Estimates for ideal, clean interfaces

{"compound": "Cu(111) on V2C(111) (ζ-Fe2N structure)", "method": "ML-r2SCAN+rVV10", "remark": "this method has passed no lab check, and failed one on pairs that react", "ideal work of separation [J/m^2]": 3.2}